Values estimated by a neural network for materials that may not exist (not simulated directly):

With ML-DFT (r2SCAN), we obtain for KRbGe₂F₆ in #146 a predicted bandgap of 4.58 eV. Calculations on Ac2(SiN2)3 in P63/mcm with ML-DFT (r2SCAN) yield a predicted bandgap of 2.56 eV.